formula; space group; system; functional; remark; result
In0.5625Al0.4375Sb/AlAs0.125Sb0.875 on InSb(110); -; -; ML-HSE06 + SOC; this method failed a lab check; valence band offset E_v(first layer) − E_v(second layer) 0.10 eV
Zr8Zn3Si4Ni9; C2, No. 5; -; ML-r²SCAN; -; compression modulus 159 GPa
HfEr2S5; Pnma, No. 62; substitutional magnesium impurity at the erbium site; ML-HSE; "further charges may be stable; 4f levels left out"; trap level E_t − E_v (−1/0) 0.13 eV
amorphous Si0.66Al0.34O1.03N0.53; -; -; an ML model of a learned potential; -; density (d) 2.71 g/cm³
RuCoBa4O8; Cmmm, No. 65; -; ML-r²SCAN+U; -; effective mass of holes 4.2 mₑ
Mg2Se5(110) slab; I4/m, No. 87; -; ML-r²SCAN; -; IP 5.58 eV
amorphous Ho0.7Hf0.3O1.65 on GaN; -; -; ML-r²SCAN with hybrid band edges; "a learned potential made the glass; this method failed a lab check; 4f levels left out"; conduction band offset E_c(insulator) − E_c(semiconductor) 1.54 eV
Si(100)–RhPb interface, with Li segregated at the interface; -; -; ML-r²SCAN with HSE06 band edges; this method failed a lab check; n-type Schottky barrier height 0.57 eV
Ba3ScRhO6; R-3c; -; ML-r²SCAN; -; formation energy -2.79 eV/atom
MgAu(100) [Pm-3m]/CuGaTe2(110) [I-42d]; -; -; ML-r²SCAN+rVV10 with HSE06 band edges; this method failed a lab check; n-type Schottky barrier height 0.76 eV
GaCa2Si2(001) slab; Immm, No. 71; -; ML-r²SCAN; -; surface energy 0.69 J/m^2
AgSc2Li(110) slab; F-43m, No. 216; -; ML-r²SCAN; -; work function Φ 3.39 eV